Estimated by a model fitted to DFT

wurtzite BeO, nearest-neighbor pair of Ni at a Be site and Cd replacing a Be atom by surrogate HSE06 (remark: shallow levels aren't counted) → -2/-4 charge-state transition energy above the VBM 9.07 eV
4H-SiC (P63mc), nearest-neighbor pair of a H_i interstitial and Pd at a Si site by ML-estimated HSE06 (remark: shallow levels aren't counted) → transition level above valence band (+1/0) 0.43 eV
zinc-blende AlAs, complex of gallium at an aluminum site and a vacancy on the aluminum site by ML-predicted HSE06 (remark: shallow levels aren't counted) → ε(0/-1) − E_V 0.71 eV
bulk hexagonal BN, Mn occupying one B site and Ga occupying one N site side by side by ML-HSE06 (remark: shallow levels aren't counted) → ε(0/-1) − E_V 3.85 eV
Cu2O (Pn-3m), nearest-neighbor pair of a beryllium atom at an interstitial site and chlorine on the oxygen site by ML-estimated HSE06 (remark: shallow levels aren't counted) → 0/-1 ionization level above the VBM 2.01 eV
rutile GeO2 (P42/mnm), N on O's site next to interstitial Ni by ML-estimated HSE06 (remark: shallow levels aren't counted) → transition level above valence band (+1/0) 2.47 eV
sphalerite (ZnS), Se_S-Ti_Zn complex by surrogate HSE06 (remark: shallow levels aren't counted) → ε(+2/+1) − E_V 1.27 eV
β-Si3N4 (P63/m), Nb substituting for Si paired with a Fe atom at an interstitial site by ML-estimated HSE06 (remark: shallow levels aren't counted) → transition level above valence band (-1/-2) 5.37 eV
α-Al2O3, P on the O sublattice and one S atom in place of a host O atom on neighbouring sites by surrogate HSE06 (remark: shallow levels aren't counted) → ε(+5/+3) above the valence band maximum 0.91 eV
diamond cubic Si (Fd-3m), first-neighbour pair formed by Sb substituting for Si and the Cu interstitial by surrogate HSE06 (remark: shallow levels aren't counted) → +2/+1 ionization level above the VBM 0.63 eV
β-Ga2O3 (C2/m), La on Ga's site next to a vacancy of O by ML-estimated HSE06 (remark: shallow levels aren't counted) → +2/0 charge-state transition energy above the VBM 3.02 eV
HfZrO4 (Pc), nearest-neighbour pair of substitutional Si on the O site and Na on the Zr sublattice, an ordered alloy by surrogate HSE06 (remark: shallow levels aren't counted) → ε(-3/-4) referenced to the valence band edge 4.18 eV